Q: What does ML-r2SCAN+rVV10 with HSE06 band edges give for the SnS monolayer/AuIn2(111) interface (remark: this method failed a lab check)?
A: The electron barrier height is 0.83 eV.

Task: estimate the ML-r2SCAN+rVV10 result for orthorhombic Sn4Pd4Sr3 (space group Immm, no. 71).
Answer: Drude plasma frequency 3.90 eV

Task: estimate the ML-r2SCAN+rVV10 result for the MoSSe monolayer (Se side down)/PdBi2 interface.
Answer: rigid work of separation 0.35 J/m^2

Task: estimate the ML-r2SCAN+rVV10 result for a (110)-oriented tetragonal LiKTe surface (space group P4/nmm, no. 129).
Answer: ionisation energy 4.31 eV

Task: estimate the ML-DFT (r2SCAN) result for tetragonal AlGa3P4 (space group I-42m, no. 121).
Answer: electron band mass 0.39 m_0

Q: What does ML-DFT (r2SCAN) give for trigonal GaCu5O4 (space group P-3m1, no. 164) (remark: without LO-TO splitting)?
A: The highest optical phonon frequency at Γ is 681 1/cm.

Q: What does ML-DFT (r2SCAN) give for orthorhombic NpSnLiS3 (space group Cmcm, no. 63)?
A: The estimated band gap is 0.86 eV.

Task: estimate the ML-DFT (r2SCAN) result for a (10-1)-oriented monoclinic sodium dihydrogen phosphide surface (space group C2/c, no. 15).
Answer: ionisation energy 4.55 eV

Q: What does ML-r2SCAN+rVV10 with HSE06 band edges give for the C49 ZrSi2(010)/cubic CdS(100) interface (remark: this method failed a lab check)?
A: The electron barrier height is 0.34 eV.

Task: estimate the ML-RPBE result for a (100)-oriented cubic AuNi7 surface (space group Fm-3m, no. 225).
Answer: RPBE ΔE_ads(*C) 1.83 eV

Task: estimate the ML-DFT (r2SCAN) result for monoclinic Hf2SrK2H6N6 (space group C2/m, no. 12).
Answer: estimated band gap 2.82 eV

Q: What does ML-r2SCAN+U give for triclinic TiNb3P6O24 (space group P1, no. 1)?
A: The bulk modulus B is 62 GPa.

Task: estimate the ML-r2SCAN+rVV10 result for amorphous Si85Ti8Y7 oxide (remark: a learned potential made the glass).
Answer: modulus of elasticity 65 GPa

Task: estimate the ML-r2SCAN+U result for monoclinic MgCuYO3 (space group P2_1/c, no. 14) (remark: without LO-TO splitting).
Answer: highest optical phonon frequency at Γ 681 1/cm

Task: estimate the ML-DFT (r2SCAN) result for Ti3Pd on amorphous SiO2 (remark: a learned potential made the glass; this method failed a lab check).
Answer: WF_eff 3.88 eV

Q: What does ML-hybrid DFT (HSE06) give for amorphous Al10Sb24Se38S28 (remark: a learned potential made the glass)?
A: The estimated band gap excluding tail states is 1.88 eV.

Q: What does ML-r2SCAN+rVV10 give for hexagonal BiBaNa (space group P-62m, no. 189) (remark: without LO-TO splitting)?
A: The highest optical phonon frequency at Γ is 164 1/cm.

Task: estimate the ML-hybrid DFT (HSE06) result for CrMg2O4 (space group Fd-3m).
Answer: estimated band gap 3.44 eV

Q: What does ML-r2SCAN+rVV10 with HSE06 band edges give for Mg(0001) in contact with MgAl2O4(001) (spinel structure)?
A: The electron barrier height is 2.34 eV.

Task: estimate the ML model of a dielectric-dependent hybrid+SOC result for a SrZr0.75Sn0.25O3/KTaO3 heterostructure, coherently strained to (001)-oriented LaInO3 (remark: this method failed a lab check).
Answer: valence band step from KTaO3 to SrZr0.75Sn0.25O3 -0.55 eV

Task: estimate the ML-DFT (r2SCAN) result for the NiSb/ZnSe(001) interface.
Answer: specific interface energy γi 0.98 J/m^2

Q: What does ML-r2SCAN+rVV10 with HSE06 band edges give for a film of spinel MgSc2S4(100) on cubic Si(100)?
A: The valence band step from Si to MgSc2S4 is -1.57 eV.

Q: What does ML-r2SCAN+rVV10 give for trigonal CaUSiMoWO11 (space group P3, no. 143)?
A: The heat of formation is -2.81 eV/atom.

Task: estimate the ML-DFT (r2SCAN) result for tetragonal Zn5WFe4 (space group P4/mmm, no. 123).
Answer: Drude plasma frequency 4.16 eV

Task: estimate the ML model of the study of a defect (r2SCAN, against HSE06's band edges) result for a hydrogen interstitial (H_i) in cubic indium arsenide (space group F-43m, no. 216) (remark: further charges may be stable).
Answer: E_f(defect) at EF = (EV + EC)/2 for the most favorable chemical potentials 1.36 eV

Q: What does ML-r2SCAN+rVV10 give for the (110) surface of Cs3ZnCl5 (space group I4/mcm)?
A: The ionisation energy is 6.14 eV.

Q: What does ML-r2SCANh give for orthorhombic Ga2ZnGeN4 (space group Pmn2_1, no. 31)?
A: The estimated band gap is 3.10 eV.

Q: What does ML-DFT (r2SCAN) give for orthorhombic ReHfC2 (space group Imm2, no. 44)?
A: The heat of formation is -0.38 eV/atom.

Q: What does ML-r2SCAN, from the Fermi surface give for orthorhombic Ta12Ge16Pd3Pt (space group Fmm2, no. 42)?
A: The average unscreened plasma frequency is 2.42 eV.

Task: estimate the ML-DFT (r2SCAN) result for monoclinic Al7Hf4Li (space group P2/m, no. 10).
Answer: bulk modulus B 107 GPa

Task: estimate the ML-DFT (r2SCAN) result for a (11-22)-oriented hexagonal Nb3Se3S surface (space group P6_3/m, no. 176).
Answer: Ead of H using r²SCAN -0.48 eV

Q: What does ML-r2SCAN with hybrid band edges give for the amorphous ScAlO3/MoSe2 monolayer heterojunction (remark: a learned potential made the glass; this method failed a lab check)?
A: The electron barrier height is 2.20 eV.